Output of a DFT surrogate for real and hypothetical materials (not first-principles results):

Calculations on Hf9Al6Co3Bi9MoPt6 (P-1, no. 2) with ML-r2SCAN yield an energy by which FM order is favored over the best competing order of -2 meV per magnetic atom.